Machine-learning estimates for materials that may not exist (not calculations)

Compound & Space group & Theory & High-frequency dielectric constant \\
\hline
Tb$_{3}$Sc$_{3}$As$_{2}$Se$_{12}$ & P4$_{2}$/m & ML-HSE06 hybrid DFT & 10 \\
CaTlGeSbO$_{6}$ & Cm & ML-r²SCANh & 4.0 \\
CaTiF$_{5}$ & C2/c & ML-HSE06 hybrid DFT & 2.1 \\
bismuth metaphosphate & C222$_{1}$ & ML-HSE06 hybrid DFT & 2.9 \\